Machine-learning estimates, not calculations

With ML-estimated HSE06, we obtain for the carbon–beryllium complex (CO–BeHf) in monoclinic hafnium oxide (remark: shallow levels aren't counted) an ε(2+/0) − Ev of 3.51 eV.